Rough figures, taken from calculations and perturbed at random

{"formula": "β-Ga2O3", "case": "Li on Ga's site next to a vacancy of O", "xc": "approximate HSE06", "binding energy evaluated at the host's own trapped hole's level [eV]": 0.69}
{"formula": "wurtzite GaN", "case": "1NN complex of Li occupying one Ga site with a single Sn atom replacing Ga", "xc": "approximate HSE06", "binding energy of the pair in charge state 0 [eV]": 0.36}
{"formula": "A-type La2O3", "case": "Hf_La-N_O pair", "xc": "approximate HSE06", "remark": "a level of Hf_La–N_O(-1) may be missing; a level of Hf_La(0) may be missing", "binding energy of the -1 complex [eV]": 0.02}
{"formula": "low quartz (SiO2)", "case": "C_Si-F_O pair", "xc": "approximate HSE06", "pair binding energy for a Fermi level at mid-gap [eV]": 2.14}